yeah Ba₃C₃O₁₃Si₂ has an ML-estimated shear wave velocity of 2.5 km/s